Surrogate-model predictions for known or invented materials (not simulated directly):

ML-HSE06 predicts that a vacant B site in hexagonal BP (#186) (remark: further charges may be stable) has an acceptor level (0/-) above E_v of 0.7 eV.

ML-r²SCAN with HSE06 band edges gives a Co-for-N substitution in monoclinic Ba(N3)2 (#11) (remark: further charges may be stable) an acceptor level (0/-) above E_v of 3.0 eV.

ML-DD-RSH-CAM gives a Li-for-Mg substitution in monoclinic Mg2Ge3O8 (#12) (remark: further charges may be stable) an acceptor level (0/-) above E_v of 2.5 eV.

ML-r²SCAN with HSE06 band edges gives O on As's site in B6As (R-3m) (remark: further charges may be stable) an acceptor level (0/-) above E_v of 2.4 eV.

ML-HSE06 predicts that a Li-for-In substitution in monoclinic Mg8V4InGa3O24 (#15) (remark: further charges may be stable) has an acceptor level (0/-) above E_v of 1.1 eV.

ML-DD-RSH-CAM gives Li on Zn's site in SrCaZnP2 (Cmc21) (remark: further charges may be stable) an acceptor level (0/-) above E_v of 0.0 eV.

ML-HSE06 gives a Mn-for-Ga substitution in cubic In3GaAs4 (#215) (remark: further charges may be stable) an acceptor level (0/-) above E_v of 0.1 eV.

ML-r²SCAN with HSE06 band edges gives a Sn-on-vanadium antisite in monoclinic SnV2O6 (#9) (remark: further charges may be stable) an acceptor level (0/-) above E_v of 1.0 eV.

ML-HSE06 gives As on S's site in Nb2Pd3S8 (Pbam) (remark: further charges may be stable) an acceptor level (0/-) above E_v of 0.5 eV.

ML-HSE06 predicts that a Sn-for-Te substitution in orthorhombic Pb2InGaTe5 (#33) (remark: further charges may be stable) has an acceptor level (0/-) above E_v of 0.6 eV.

ML-r²SCAN with HSE06 band edges predicts that Co on Mg's site in CsLiMgH4 (Cm) (remark: further charges may be stable) has an acceptor level (0/-) above E_v of 3.3 eV.

ML-r²SCAN+rVV10 with HSE06 band edges gives a Pa-on-K antisite in monoclinic Rb2KPaS4 (#10) (remark: further charges may be stable) an acceptor level (0/-) above E_v of 2.7 eV.

ML-DD-RSH-CAM gives a vacant W site in trigonal BaMg2WN4 (#154) (remark: further charges may be stable) an acceptor level (0/-) above E_v of 3.3 eV.

ML-r²SCAN with HSE06 band edges predicts that P on Al's site in Sr6Mg2Al3CdN9 (P21) (remark: further charges may be stable) has an acceptor level (0/-) above E_v of 2.8 eV.

ML-r²SCAN with HSE06 band edges predicts that a K-for-Ba substitution in tetragonal Ba2HfO4 (#139) (remark: further charges may be stable) has an acceptor level (0/-) above E_v of 0.8 eV.

ML-r²SCAN with HSE06 band edges predicts that an Al-for-Ti substitution in orthorhombic TiSn3O8 (#71) (remark: further charges may be stable) has an acceptor level (0/-) above E_v of 0.8 eV.

ML-r²SCAN with HSE06 band edges gives a N-for-O substitution in rhombohedral Dy(HCO2)3 (#160) (remark: further charges may be stable; 4f levels left out) an acceptor level (0/-) above E_v of 2.8 eV.

ML-r²SCAN with HSE06 band edges gives a N-for-O substitution in triclinic In(SeO3)(OH) (#2) (remark: further charges may be stable) an acceptor level (0/-) above E_v of 2.3 eV.

ML-HSE06 gives a Pt-for-Se substitution in cubic Zn4Se3S (#215) (remark: further charges may be stable) an acceptor level (0/-) above E_v of 1.4 eV.

ML-r²SCAN+rVV10 with HSE06 band edges predicts that a Mg-on-B antisite in trigonal Mg2B2Se5 (#164) (remark: further charges may be stable) has an acceptor level (0/-) above E_v of 0.5 eV.

ML-r²SCAN with HSE06 band edges predicts that the O self-interstitial in hexagonal TlAlO3 (#194) (remark: further charges may be stable) has an acceptor level (0/-) above E_v of 2.2 eV.

ML-r²SCAN with HSE06 band edges gives a Li-for-Mg substitution in trigonal MgZnSeS (#156) (remark: further charges may be stable) an acceptor level (0/-) above E_v of 0.6 eV.

ML-r²SCAN with HSE06 band edges predicts that a S-on-P antisite in tetragonal NiPS2 (#122) (remark: further charges may be stable) has an acceptor level (0/-) above E_v of 1.0 eV.

ML-HSE06 gives a vacant I site in monoclinic BaSnH2IBrO2 (#15) (remark: further charges may be stable) an acceptor level (0/-) above E_v of 3.2 eV.